{"formula": "CuZn(110) on BaSO4(001) (baryte structure)", "xc": "ML-r2SCAN+rVV10 with HSE06 band edges", "n-type Schottky barrier [eV]": 4.2}
{"formula": "Ta2O5(110)–Y(0001) interface", "xc": "ML-r2SCAN+rVV10 with HSE06 band edges", "n-type Schottky barrier [eV]": 0.6}